# Machine-learning estimates for materials that may not exist (not first-principles results)

formula  space group  theory  ωp [eV]
Ga7Li3  #166  ML-r2SCAN  5.9
Ca2InZn2  #65  ML-r2SCAN  5.5
Y3Pt3Al  Cmcm  ML-r2SCAN  3.3
Mg3RhSn5  #167  ML-r2SCAN  4.3
AlC2Nb4S  #187  ML-r2SCAN  4.6
BaMg6Zn4  P-6m2  ML-r2SCAN  4.5
In2MnRh  #67  ML-r2SCAN  3.4
Ge2Sc3Se3  #139  ML-r2SCAN+rVV10  3.9
Ag2La5Na5  #12  ML-r2SCAN  1.9
B2Rh5Sr2  #166  ML-r2SCAN  3.6
FMg3N3Nb  #119  ML-r2SCAN  3.1
Cu2SrZn3  #63  ML-r2SCAN  4.4
Nb9PtRu2Ti6  #187  ML-r2SCAN  3.3
Au4Ba2Sb3Sn  #115  ML-r2SCAN+rVV10  3.6
Ti3Ru4Al  Pmmm  ML-r2SCAN  4.4
ZrPd5In4  P4/mmm  ML-r2SCAN  5.5
C6Er12InTe3  #12  ML-r2SCAN  1.7
BaP2RhW  #119  ML-r2SCAN  3.0
Cu7Ge4HfNSb3  #25  ML-r2SCAN  4.3
Cu2InPr  #225  ML-r2SCAN  4.5
CoPtRh  #129  ML-r2SCAN  6.5
BeCoPt2  #123  ML-r2SCAN  6.2
LaNi9Si3  C2/m  ML-r2SCAN  2.9
Co4FeGe  #12  ML-r2SCAN  5.3